Estimates for ideal, clean interfaces

ML-estimated r2SCAN+rVV10 gives P6/mmm LaGa2(10-11) on Cmcm ScSi(010) an interfacial work of separation of 1.95 J/m2.
ML-estimated r2SCAN+rVV10 predicts that cubic Mo(110) deposited on cubic ZnTe(110) (remark: this method failed a lab check: work of separation) has an interfacial work of separation of 1.99 J/m2.
ML-estimated r2SCAN+rVV10 predicts that tetragonal Ba$_2$CaWO$_6$(110) deposited on tetragonal PbClF(001) has an interfacial work of separation of 0.68 J/m2.
ML-estimated r2SCAN+rVV10 predicts that hexagonal TaSi$_2$(10$\bar{1}$0) deposited on orthorhombic GeSe(100) (remark: this method failed a lab check: work of separation) has an interfacial work of separation of 1.65 J/m2.
ML-estimated r2SCAN+rVV10 predicts that cubic HfC(100) deposited on monoclinic MoO$_2$(010) has an interfacial work of separation of 1.26 J/m2.
ML-estimated r2SCAN+rVV10 gives tetragonal In(101) deposited on tetragonal Ta$_4$N$_5$(100) an interfacial work of separation of 1.65 J/m2.
ML-estimated r2SCAN+rVV10 predicts that cubic CaS(100) deposited on cubic Li$_2$Se(110) has an interfacial work of separation of 0.8 J/m2.
ML-estimated r2SCAN+rVV10 gives hexagonal HfB$_2$(0001) deposited on tetragonal Mo$_2$B(001) an interfacial work of separation of 6.01 J/m2.
ML-estimated r2SCAN+rVV10 gives orthorhombic PdS$_2$(001) deposited on orthorhombic NdScO$_3$(100) an interfacial work of separation of 0.64 J/m2.
ML-estimated r2SCAN+rVV10 gives orthorhombic Ni$_3$B(010) deposited on cubic RuAl(110) an interfacial work of separation of 4.97 J/m2.
ML-estimated r2SCAN+rVV10 gives hexagonal ZrTe(11$\bar{2}$0) deposited on cubic MgO(100) (remark: this method failed a lab check: work of separation) an interfacial work of separation of 0.36 J/m2.
ML-estimated r2SCAN+rVV10 gives Pm-3m PrHg(100) on I-43d Y2C3(100) an interfacial work of separation of 2.44 J/m2.
ML-estimated r2SCAN+rVV10 predicts that cubic PdCu$_3$(100) deposited on cubic ScNiSb(100) (remark: this method failed a lab check: work of separation) has an interfacial work of separation of 2.79 J/m2.
ML-estimated r2SCAN+rVV10 predicts that cubic LuMg(110) deposited on cubic YbPd(111) has an interfacial work of separation of 2.81 J/m2.
ML-estimated r2SCAN+rVV10 gives tetragonal InPS$_4$(100) deposited on monoclinic CaAl$_4$O$_7$(100) an interfacial work of separation of 0.43 J/m2.
ML-estimated r2SCAN+rVV10 predicts that Pnma NaMgF3(010) on F-43m AlP(100) has an interfacial work of separation of 1.25 J/m2.
ML-estimated r2SCAN+rVV10 gives hexagonal MnTe(10$\bar{1}$2) deposited on tetragonal K$_2$PdCl$_4$(111) an interfacial work of separation of 0.49 J/m2.
ML-estimated r2SCAN+rVV10 gives cubic Nb$_3$Al$_2$C(100) deposited on cubic ZnAl$_2$S$_4$(100) (remark: this method failed a lab check: work of separation) an interfacial work of separation of 2.1 J/m2.
ML-estimated r2SCAN+rVV10 gives I41md TaP(101) on Fd-3m Fe3O4(110) an interfacial work of separation of 2.63 J/m2.
ML-estimated r2SCAN+rVV10 predicts that tetragonal WB(112) deposited on cubic ThSe(100) has an interfacial work of separation of 2.36 J/m2.
ML-estimated r2SCAN+rVV10 gives cubic Ni$_3$Ge(111) deposited on cubic Th(100) an interfacial work of separation of 3.32 J/m2.
ML-estimated r2SCAN+rVV10 predicts that tetragonal PdHg(101) deposited on hexagonal YCu$_5$(0001) has an interfacial work of separation of 3 J/m2.
ML-estimated r2SCAN+rVV10 predicts that rhombohedral Ba$_2$BiSbO$_6$(01$\bar{1}$2) deposited on tetragonal MgSiAs$_2$(101) has an interfacial work of separation of 1.46 J/m2.
ML-estimated r2SCAN+rVV10 gives hexagonal Hf$_3$Al$_3$C$_5$(0001) deposited on cubic CuS$_2$(110) an interfacial work of separation of 2.63 J/m2.